Learned estimates of DFT results for real and hypothetical materials:

crystal, symmetry, system, functional, result
(001) Co2TiAl surface, No. 115, -, an ML model of the study of adsorption in HSE06+D4 (starting from r2SCAN's structures), HSE06-D4 adsorption energy of H2O -0.9 eV
Zr2TiTe4, C2/m, (311) surface, ML-RPBE, Ead of H using RPBE -0.2 eV
Ni3Sn, Cmcm, (010) surface, ML-RPBE, RPBE-calculated adsorption energy E_ads for CO -1.5 eV
LaYNi6Pt2Au2, Fm-3m, (111) surface, ML-RPBE, Ead of H using RPBE -0.6 eV
(001) Y10Be4Sn6PIr7 surface, No. 123, -, "ML-BEEF-vdW, on RPBE's structures", O adsorption energy (BEEF-vdW) -1.5 eV
(013) Zr4Zn2C9N4 surface, No. 47, -, ML-RPBE, RPBE-calculated adsorption energy E_ads for CO -0.6 eV
(0001) LaBiNi2Si2 surface, No. 164, -, ML-RPBE, Ead of N using RPBE -0.1 eV
Sn3O2, Cmme, (001) surface, ML-RPBE, Ead of Cl using RPBE -0.4 eV
(110) HfMg2GaSi2Sb2 surface, No. 216, -, ML-RPBE, Ead of C using RPBE 2.8 eV
Mo2CuIn8, P4/mmm, (100) surface, ML-r²SCAN, F adsorption energy (r2SCAN) -1.1 eV
RuSi, Pnma, (011) surface, an ML model of the study of adsorption in HSE06+D4 (starting from r2SCAN's structures), HSE06-D4 adsorption energy of N2 0.1 eV
Y6NiTe5Ir, Pmmn, (010) surface, an ML model of the study of adsorption in HSE06+D4 (starting from r2SCAN+rVV10's structures), H adsorption energy (HSE06+D4) -1.0 eV
Ca3Ga4O9, P-1, (100) surface, ML-RPBE, Ead of N using RPBE 2.5 eV
(001) NbIn2 surface, No. 71, -, ML-RPBE, RPBE-calculated adsorption energy E_ads for OH -0.1 eV
Ca2GaSbO6, R3, (10-11) surface, ML-r²SCAN, E_ads of H2O (r2SCAN) -1.3 eV
(105) Li2AuGa surface, No. 74, -, ML-r²SCAN, E_ads of NH3 (r2SCAN) -0.8 eV
(010) Zn15PdSe15 surface, No. 7, -, an ML model of the study of adsorption in HSE06 (starting from r2SCAN's structures), energy of adsorption of OH from the Heyd–Scuseria–Ernzerhof (HSE06) functional 1.1 eV
ZrPdHg, Pnma, (031) surface, ML-RPBE, Ead of H using RPBE -0.4 eV
(011) HfCu2P2 surface, No. 62, -, ML-RPBE, Ead of H using RPBE 0.3 eV
(112) WMnCo6 surface, No. 123, -, ML-RPBE, Ead of O using RPBE -0.8 eV
(11-20) Ni3In2Ga surface, No. 187, -, ML-RPBE, Ead of H using RPBE -0.5 eV
(112) PbMgSe2 surface, No. 115, -, ML-RPBE, Ead of C using RPBE 4.8 eV
(111) Fe6CuInC2 surface, No. 225, -, ML-r²SCAN, H adsorption energy (r2SCAN) -0.8 eV
Sc3Cu2Ag, P-3m1, (11-20) surface, ML-RPBE, RPBE-calculated adsorption energy E_ads for OH -2.1 eV